Estimated by a model fitted to DFT

At the ML-estimated r2SCAN level, the +2 state of the Cr interstitial in Al2O3 (R-3c) (corundum) shows a long-range migration barrier of 3.79 eV.